Estimated by a model fitted to DFT

surrogate HSE06 gives Cl_O bound to a nearest-neighbour O vacancy in the +1 charge state in ZrO2 [P42/nmc] (tetragonal) a migration energy of 2.7 eV.